Machine-learning estimates, not calculations

At the ML-predicted r²SCAN+rVV10 level, orthorhombic hafnium monosilicide (210)/cubic Laves phase YRh2 (100) shows an interface separation energy of 3.8 J m⁻².
At the ML-predicted r²SCAN+rVV10 level, Fm-3m Co2MnSn(100) on P4/mmm Ba2Nb5O9(001) shows an interface separation energy of 2.89 J m⁻².
According to ML-predicted r²SCAN+rVV10, full-Heusler Co2FeSi (110)/MgCu2-type YPt2 (100) has an interface separation energy of 3.52 J m⁻².
According to ML-predicted r²SCAN+rVV10, monoclinic Ta2Se3 (10-1)/cubic lanthanum tristannide (110) has an interface separation energy of 0.87 J m⁻².